At the ML-r2SCAN meta-GGA level, Sc10Sb2P3N5 (#194) shows a F_vib including zero-point energy at 1000 K of -258 meV/atom.